About these data: all values are estimated by a machine-learned model of the named method and are neither calculated nor measured. Some random noise has been added.

If ML-predicted r2SCAN+rVV10 is used for the interface between Bi(0001) and MoN-terminated MoN(112̄0) (δ-MoN structure) containing 5.4 atoms/nm² of nitrogen (remark: this method has passed no lab check, and failed one on pairs that react), the resulting work of separation is about 0.8 J m-2.
The value we adopt for the ML-predicted r2SCAN+rVV10 interfacial work of separation of the W(110)/TaN(101̄0) (tungsten carbide structure) interface after the addition of oxygen at 1/3 monolayer coverage (remark: this method has passed no lab check, and failed one on pairs that react) is 1.5 J m-2.
Going by ML-predicted r2SCAN+rVV10, the interfacial work of separation for Pt(111) deposited over 4.6 titanium atoms per square nanometre on SrMoO₄(001) (scheelite structure) (remark: this method failed a lab check: a work of adhesion's change between two substrates) should be 1.5 J m-2.
[ML-predicted r2SCAN+rVV10] The relaxed film-substrate work of separation for W-terminated WC(0001) (tungsten carbide structure) covered first with hydrogen at 1/3 monolayer coverage and then with Sn(100) (remark: this method has passed no lab check, and failed one on pairs that react) is 2.61 J m-2.
This section concerns Ru(0001) on OsO₂(110) (rutile structure) with a sheet density of 5.0e14 hydrogen atoms per cm² where the two meet (remark: this method has passed no lab check, and failed one on pairs that react), whose relaxed work of separation in ML-predicted r2SCAN+rVV10 is about 1.8 J m-2.
